Surrogate-model predictions

At the ML-estimated r2SCAN+rVV10 level, cubic LaNi<sub>2</sub>(100) on top of tetragonal MnPt(001) shows a work of separation of 3.27 J/m². At the ML-estimated r2SCAN+rVV10 level, I4/mcm Zr2Si(211) on P63/mmc Tm(10-10) shows a work of separation of 2.75 J/m². At the ML-estimated r2SCAN+rVV10 level, trigonal Sc<sub>2</sub>C(01-11) on top of orthorhombic NiGe(101) shows a work of separation of 2.96 J/m². At the ML-estimated r2SCAN+rVV10 level, I4/mmm Mn2Au(110) on Im-3m K(110) shows a work of separation of 0.88 J/m². According to ML-estimated r2SCAN+rVV10, C2/m Nb6C5(11-1) on C2/c CaAl4O7(100) (remark: this method failed a lab check: work of separation) has a work of separation of 1.55 J/m². According to ML-estimated r2SCAN+rVV10, P-6m2 WC(10-11) on P63/mmc La(0001) has a work of separation of 3.18 J/m². At the ML-estimated r2SCAN+rVV10 level, P-3m1 Sc2C(0001) on Cmcm InI(010) (remark: this method failed a lab check: work of separation) shows a work of separation of 1.68 J/m². According to ML-estimated r2SCAN+rVV10, cubic CoSi<sub>2</sub>(111) on top of monoclinic Pt<sub>3</sub>Si(11-1) has a work of separation of 3.26 J/m². At the ML-estimated r2SCAN+rVV10 level, Fm-3m Al(111) on Pm-3m ThRh3(100) shows a work of separation of 5.47 J/m². According to ML-estimated r2SCAN+rVV10, Fd-3m YPt2(110) on Fm-3m HgPo(110) has a work of separation of 2.14 J/m². According to ML-estimated r2SCAN+rVV10, Pt3Sn(111) on ZrO2(001) (tetragonal zirconia structure) (remark: this method failed a lab check: a work of adhesion's change between two substrates) has a work of separation of 0.9 J/m². According to ML-estimated r2SCAN+rVV10, P-6m2 MoP(10-11) on P63/mmc LaSeF(10-12) (remark: this method failed a lab check: work of separation) has a work of separation of 1.44 J/m². At the ML-estimated r2SCAN+rVV10 level, P4/mmm CuAu(110) on Fm-3m Ir2P(111) shows a work of separation of 2.96 J/m². At the ML-estimated r2SCAN+rVV10 level, Fm-3m Au(110) on P42/mnm TaO2(100) shows a work of separation of 0.93 J/m². At the ML-estimated r2SCAN+rVV10 level, cubic Co<sub>2</sub>FeSi(110) on top of tetragonal SrTiN<sub>2</sub>(001) (remark: this method failed a lab check: work of separation) shows a work of separation of 1.75 J/m². According to ML-estimated r2SCAN+rVV10, monoclinic TaSb<sub>2</sub>(20-1) on top of cubic NdSe(100) has a work of separation of 1.36 J/m².